Surrogate-model predictions

monoclinic HfO2 (P21/c), interstitial Li atom with the W_Hf substitutional defect as its nearest neighbour by ML-predicted HSE06 (remark: shallow levels aren't counted) -> thermodynamic +3/+2 level above the valence band 2.63 eV
sapphire (Al2O3), Fe on the Al sublattice as a nearest neighbour of an extra K atom between lattice sites by estimated HSE06 (remark: shallow levels aren't counted) -> transition level above valence band (-1/-2) 8.03 eV
4H-CSi, vanadium incorporated on the silicon sublattice paired with iodine incorporated on the silicon sublattice by surrogate DFT-HSE06 (remark: shallow levels aren't counted) -> transition level above valence band (+1/0) 1.8 eV